Estimates, from a fitted model

Columns: ML-estimated thermal conductivity [W/m·K]; ML-estimated bulk modulus [GPa]; ML-estimated melting point [kelvin]
CaGd2Se4 1.47, 58, 1776
SrPd0.94Rh0.06Ga3 25.0, 74, 1149
BaSrBiS3F 0.78, 42.8, 1401
BeSr2N2 3.11, 73, 1506
K2GeSb2 1.26, 18.0, 817
In2SnRb2O6 3.03, 86, 1550
NiAl2 91, 122, 1486
Mo0.33Ta0.67Mg2 13.1, 77, 1281